# Machine-learning estimates for possibly hypothetical materials (not first-principles results)

ML-r2SCAN run on Ra3Cr2S6 (R-3c) (remark: without LO-TO splitting) finished: highest optical phonon frequency at Γ = 330 1/cm
ML-r2SCAN run on crystalline Hf3Tl on amorphous SiO2 (remark: a learned potential made the glass; this method failed a lab check) finished: Φ_m,eff = 3.78 eV
ML-r2SCAN run on LiNb7O12 (P2_1/c), temperature: 300 finished: lattice contribution to the thermal conductivity at room temperature (directional average, single isotope per element, r2SCAN + BTE) = 4.0 W m⁻¹ K⁻¹
ML-r2SCAN run on Ho2Ti4O11 (C2/c) (remark: without LO-TO splitting) finished: highest optical phonon frequency at Γ = 825 1/cm